Estimated by a model fitted to DFT

{"compound": "Fm-3m GeTe(100) on Fd-3m Ge(111)", "method": "surrogate r2SCAN+rVV10", "work of separation [J/m²]": 1.3}
{"compound": "Ta2C (0001)/TiRe (110) interface", "method": "surrogate r2SCAN+rVV10", "work of separation [J/m²]": 6}
{"compound": "P6/mmm YB2(11-20) on Cmcm TlI(001)", "method": "surrogate r2SCAN+rVV10", "remark": "this method failed a lab check: work of separation", "work of separation [J/m²]": 1}
{"compound": "Fm-3m K2Pt(110) on F-43m AlP(110)", "method": "surrogate r2SCAN+rVV10", "work of separation [J/m²]": 1.1}
{"compound": "F-43m NiMnSb(110) on Fm-3m ZrC(100)", "method": "surrogate r2SCAN+rVV10", "work of separation [J/m²]": 2.2}
{"compound": "Fm-3m VN(100) on Fm-3m CdO(100)", "method": "surrogate r2SCAN+rVV10", "remark": "this method failed a lab check: work of separation", "work of separation [J/m²]": 1.4}
{"compound": "Fm-3m GdSb(100) on I4/m CsAgO(110)", "method": "surrogate r2SCAN+rVV10", "remark": "this method failed a lab check: work of separation", "work of separation [J/m²]": 0.9}
{"compound": "VP (10-10)/BaMoO3 (100) interface", "method": "surrogate r2SCAN+rVV10", "work of separation [J/m²]": 1.6}
{"compound": "MoP2 (010)/MgAg (100) interface", "method": "surrogate r2SCAN+rVV10", "work of separation [J/m²]": 2.1}
{"compound": "R-3m BaNiF6(10-10) on P42/nmc ZrO2(001)", "method": "surrogate r2SCAN+rVV10", "work of separation [J/m²]": 0.4}
{"compound": "CuAlTe2 (110)/trigonal SiO2 (01-11) interface", "method": "surrogate r2SCAN+rVV10", "work of separation [J/m²]": 1.1}
{"compound": "Ta5Si3 (101)/Pt2Ge (11-21) interface", "method": "surrogate r2SCAN+rVV10", "work of separation [J/m²]": 4.3}
{"compound": "Pt2Si (101)/InP (110) interface", "method": "surrogate r2SCAN+rVV10", "remark": "this method failed a lab check: work of separation", "work of separation [J/m²]": 1.6}
{"compound": "NiAs (10-10)/ZnSe2 (110) interface", "method": "surrogate r2SCAN+rVV10", "remark": "this method failed a lab check: work of separation", "work of separation [J/m²]": 1}
{"compound": "Ni3S2 (01-12)/YPd3 (100) interface", "method": "surrogate r2SCAN+rVV10", "work of separation [J/m²]": 2.9}
{"compound": "ZrC (100)/Nb3Si2 (110) interface", "method": "surrogate r2SCAN+rVV10", "work of separation [J/m²]": 3.5}
{"compound": "ZrSi2 (021)/Ge (110) interface", "method": "surrogate r2SCAN+rVV10", "remark": "this method failed a lab check: work of separation", "work of separation [J/m²]": 1.8}
{"compound": "Ti2N (110)/AgTaF6 (110) interface", "method": "surrogate r2SCAN+rVV10", "remark": "this method failed a lab check: work of separation", "work of separation [J/m²]": 2.3}
{"compound": "YCu5 (10-10)/NbAs (103) interface", "method": "surrogate r2SCAN+rVV10", "work of separation [J/m²]": 2.5}
{"compound": "F-43m AlP(110) on P4/nmm LiOH(001)", "method": "surrogate r2SCAN+rVV10", "work of separation [J/m²]": 0.2}
{"compound": "FePd (101)/hexagonal GaN (10-10) interface", "method": "surrogate r2SCAN+rVV10", "remark": "this method failed a lab check: work of separation", "work of separation [J/m²]": 2.2}
{"compound": "P42/n Zr3Si(100) on P21/c Pd7Se2(10-1)", "method": "surrogate r2SCAN+rVV10", "work of separation [J/m²]": 4.3}
{"compound": "TbHg (100)/TmMg (100) interface", "method": "surrogate r2SCAN+rVV10", "work of separation [J/m²]": 3}
{"compound": "Ni2In3 (0001)/SnSb2Te4 (0001) interface", "method": "surrogate r2SCAN+rVV10", "remark": "this method failed a lab check: work of separation", "work of separation [J/m²]": 0.8}
{"compound": "Pm-3m NiAl(110) on Fm-3m Ni(111)", "method": "surrogate r2SCAN+rVV10", "work of separation [J/m²]": 4.1}
{"compound": "α-cristobalite-type SiO2 (101)/CuPd (110) interface", "method": "surrogate r2SCAN+rVV10", "remark": "this method failed a lab check: a work of adhesion's change between two substrates", "work of separation [J/m²]": 0.3}
{"compound": "SrS2 (001)/NaRhO2 (10-14) interface", "method": "surrogate r2SCAN+rVV10", "work of separation [J/m²]": 1}
{"compound": "Nb2O5 (100)/Al (001) interface", "method": "surrogate r2SCAN+rVV10", "remark": "this method failed a lab check: a work of adhesion's change between two substrates", "work of separation [J/m²]": 1.3}
{"compound": "monoclinic MoO2 (10-1)/CaGeN2 (100) interface", "method": "surrogate r2SCAN+rVV10", "remark": "this method failed a lab check: work of separation", "work of separation [J/m²]": 2.2}
{"compound": "Pm-3m Ti3AlC(111) on Fm-3m Pd(111)", "method": "surrogate r2SCAN+rVV10", "work of separation [J/m²]": 5.4}
{"compound": "C54-type TiSi2 (111)/Cd (0001) interface", "method": "surrogate r2SCAN+rVV10", "remark": "this method has passed no lab check, and failed one on pairs that react", "work of separation [J/m²]": 1}
{"compound": "CaI2 (0001)/K2SO4 (001) interface", "method": "surrogate r2SCAN+rVV10", "work of separation [J/m²]": 0.2}